Compound, Functional, Remark, Electron barrier [eV]
W₅Si₃ contact to GaP (001), ML-r2SCAN with HSE06 band edges, this method failed a lab check, 1.20
La2Ni3 on O-terminated diamond(001), ML-r2SCAN with HSE06 band edges, this method failed a lab check, 3.86
Yb₃Ge₅ contact to Si (110), ML-r2SCAN with HSE06 band edges, this method failed a lab check, 0.51
YPt3 on AlGaN2(0001), ML-r2SCAN with HSE06 band edges, this method failed a lab check, 2.05
Hf₂Pd contact to Cd₂SeTe (110), ML-r2SCAN with HSE06 band edges, this method failed a lab check, -0.34
AuAl₂ contact to AlN (0001), ML-r2SCAN with HSE06 band edges, this method failed a lab check, 2.50
RhSi contact to 4H-SiC (0001̄), ML-r2SCAN with HSE06 band edges, this method failed a lab check, 1.47
Ta₂B contact to Ge (001), ML-r2SCAN with HSE06 band edges, this method failed a lab check, 0.51
ZrIr₂ contact to AlP (110), ML-r2SCAN with HSE06 band edges, this method failed a lab check, 0.57
HfB₂ contact to Si (111), ML-r2SCAN with HSE06 band edges, this method failed a lab check, 0.45
V₂Ga₅ contact to F-terminated diamond (111), ML-r2SCAN with HSE06 band edges, this method failed a lab check, 0.92
"Fe3Si on Si(001), with segregated Ga", ML-r2SCAN with HSE06 band edges, this method failed a lab check, 0.53
ErS on diamond(001), ML-r2SCAN with HSE06 band edges, this method failed a lab check; 4f levels left out, 4.58
AuCu contact to α-Ga₂O₃ (0001), ML-r2SCAN with HSE06 band edges, this method failed a lab check, 1.85
Ni₂In contact to AlSb (001), ML-r2SCAN with HSE06 band edges, this method failed a lab check, 0.94
"W₂B contact to Si (111), with Zn segregation", ML-r2SCAN with HSE06 band edges, this method failed a lab check, 0.56
CoPt contact to InP (110), ML-r2SCAN with HSE06 band edges, this method failed a lab check, 0.38
Ni2In3 on ZnTe(001), ML-r2SCAN with HSE06 band edges, this method failed a lab check, 1.18
Dy contact to c-BN (110), ML-r2SCAN with HSE06 band edges, this method failed a lab check; 4f levels left out, 2.99
Nb₃Os contact to SiGe (001), ML-r2SCAN with HSE06 band edges, this method failed a lab check, 0.54
"Ti₂Ga contact to Si (111), with Bi segregation", ML-r2SCAN with HSE06 band edges, this method failed a lab check, 0.27
"Sc₅Si₃ contact to Si (110), with N segregation", ML-r2SCAN with HSE06 band edges, this method failed a lab check, 0.26
ErSi contact to Ge (110), ML-r2SCAN with HSE06 band edges, this method failed a lab check; 4f levels left out, 0.53
RhPb₂ contact to GaN (0001̄), ML-r2SCAN with HSE06 band edges, this method failed a lab check, 2.25